Surrogate-model predictions

cubic cesium lead fluoride (100) with a tetragonal potassium tetrachloropalladate(II) (201) overlayer
functional: ML-predicted r2SCAN+rVV10
work of separation: 0.32 J/m2

P63mc ZnO(10-10) on Pmn21 Cu2MgSiSe4(110)
functional: ML-predicted r2SCAN+rVV10
work of separation: 0.73 J/m2

antimony(0001) bonded to potassium bromide (110)
functional: ML-predicted r2SCAN+rVV10
remark: this method failed a lab check: a work of adhesion's change between two substrates
work of separation: 0.23 J/m2

Pm-3n Nb3Ge(110) on C2/m HgCdO2(11-1)
functional: ML-predicted r2SCAN+rVV10
remark: this method failed a lab check: work of separation
work of separation: 4.11 J/m2

tetragonal CoGa₃(100) with a tetragonal titanium aluminide (001) overlayer
functional: ML-predicted r2SCAN+rVV10
work of separation: 4.44 J/m2

CuZn(110) bonded to vanadium nitride (110)
functional: ML-predicted r2SCAN+rVV10
remark: this method has passed no lab check, and failed one on pairs that react
work of separation: 2.73 J/m2

trigonal lanthanum oxysulfide (0001) with a cubic ruthenium aluminide (100) overlayer
functional: ML-predicted r2SCAN+rVV10
remark: this method failed a lab check: work of separation
work of separation: 1.89 J/m2

cubic zirconium carbide (100) with a tetragonal molybdenum dioxide (100) overlayer
functional: ML-predicted r2SCAN+rVV10
work of separation: 1.25 J/m2

I4/mmm NbGa3(101) on Fm-3m Ar(111)
functional: ML-predicted r2SCAN+rVV10
remark: this method failed a lab check: work of separation
work of separation: 0.17 J/m2

hexagonal zinc oxide (112̄0) with an orthorhombic TiP₂S₆(100) overlayer
functional: ML-predicted r2SCAN+rVV10
work of separation: 0.4 J/m2

AgMg(110) on V-ended V3Si(001) (A15 structure)
functional: ML-predicted r2SCAN+rVV10
remark: this method has passed no lab check, and failed one on pairs that react
work of separation: 2.42 J/m2

cubic HfPdSn(100) with an orthorhombic Nb₂B₃(010) overlayer
functional: ML-predicted r2SCAN+rVV10
remark: this method failed a lab check: work of separation
work of separation: 3.1 J/m2

tetragonal hafnium oxide (100) with an orthorhombic tin tungstate (010) overlayer
functional: ML-predicted r2SCAN+rVV10
work of separation: 0.83 J/m2

trigonal SrGeTeO₆(112̄2) with an orthorhombic gallium(100) overlayer
functional: ML-predicted r2SCAN+rVV10
remark: this method failed a lab check: work of separation
work of separation: 1.46 J/m2

hexagonal technetium(0001) with a cubic sodium(100) overlayer
functional: ML-predicted r2SCAN+rVV10
work of separation: 1.36 J/m2

Im-3m Cr(110) on Fmmm Cs2P3(111)
functional: ML-predicted r2SCAN+rVV10
remark: this method failed a lab check: work of separation
work of separation: 1.5 J/m2